Surrogate-model predictions

Calculations on a nearest-neighbor V_Be–Si_Be pair in wurtzite BeO with estimated HSE06 hybrid DFT yield an association energy (> 0 is attractive) for Fermi level at the conduction band minimum of -1.65 eV. Calculations on ruthenium interstitial migration in TiO2 (space group P42/mnm, no. 136) (rutile, singly positive) with ML-estimated HSE06 hybrid DFT yield a migration barrier of 1.53 eV. With surrogate HSE06 hybrid DFT, we obtain for a nearest-neighbor Mg_Si–B_Si pair in zinc-blende SiGe (ordered alloy) an association energy (> 0 is attractive) for (B_Si–Mg_Si)′′ from B_Si′ + Mg_Si′ of -0.09 eV. With estimated HSE06 hybrid DFT, we obtain for a nearest-neighbor O_S–Ca_Mo pair in molybdenite (MoS2) (space group P63/mmc, no. 194) an association energy (> 0 is attractive) for (Ca_Mo–O_S)′′ from Ca_Mo′′ + O_S× of 0.76 eV. Calculations on a nearest-neighbor N_i–B_Hf pair in polar orthorhombic HfO2 (space group Pca21, no. 29) with ML-HSE06 hybrid DFT (remark: shallow levels aren't counted) yield a (+/0) charge transition level above the VBM of 2.57 eV. Calculations on strontium interstitial migration in GaAs (space group F-43m, no. 216) (zinc-blende, doubly positive) with ML-predicted HSE06 hybrid DFT yield a migration barrier of 1.49 eV. Calculations on P migration by the interstitial mechanism in SiC (space group F-43m) (3C, charge +5) with ML-predicted r2SCAN meta-GGA yield a migration barrier of 3.57 eV. Calculations on Cd on Zr's site next to interstitial K in monoclinic ZrO2 (space group P21/c) with ML-HSE06 hybrid DFT yield an association energy (> 0 is attractive) for Fermi level in the middle of the gap of 0.94 eV. Calculations on Ga on Si's site next to Se on O's site in Si2N2O (space group Cmc21) with ML-estimated HSE06 hybrid DFT yield an association energy (> 0 is attractive) for (Ga_Si–Se_O)× from Ga_Si′ + Se_O• of 1.45 eV. With estimated HSE06 hybrid DFT, we obtain for a nearest-neighbor Ta_In–Mo_In pair in zinc-blende InP an association energy (> 0 is attractive) for (Mo_In–Ta_In)• from Mo_In× + Ta_In• of 0.54 eV. With ML-HSE06 hybrid DFT, we obtain for B on La's site next to Cd on La's site in hexagonal La2O3 (space group P-3m1) an association energy (> 0 is attractive) for neutral pair from neutral constituents of 0.57 eV. Calculations on Sc on Si's site next to interstitial Cr in α-quartz SiO2 (space group P3221) with estimated HSE06 hybrid DFT yield an association energy (> 0 is attractive) for neutral pair from neutral constituents of 5.01 eV.